ML-hybrid DFT (HSE06) predicts that Cu1 O6 Si2 Zn1 (C2/c, monoclinic) has an optical dielectric constant of 3.00.

ML-r2SCAN+U predicts that Ni3CoF8 (C222) (at 300 K) has a kL (no isotope scattering) of 7.4 W/(m·K).

ML-r2SCAN+rVV10 gives 1L MoSe₂ on a NiSi₂(110) electrode an unrelaxed work of separation W_sep of 0.37 J/m².

ML-r2SCAN+rVV10 gives Mo₃Ga(100) on a KBr(110) substrate (remark: this method failed a lab check) a work of separation W_sep of 0.70 J/m².

ML-r2SCAN and r2SCAN+rVV10 predicts that ZnC₃O₂N₄H₃ (P1̄, triclinic) has an ε(0) of 4.45.

ML-r2SCAN+rVV10 gives 1L MoTe₂ on a Pb(100) electrode an unrelaxed work of separation W_sep of 0.38 J/m².

ML-r2SCAN+rVV10 gives the (001) surface of Sr2La5Y5As12 (I4/mmm) a surface energy σ of 0.67 J/m².

ML-DFT (r2SCAN) gives Ba3 Cd2 Mg6 Pu1 Se12 (P4₂/mnm, tetragonal) an ε(0) of 12.9.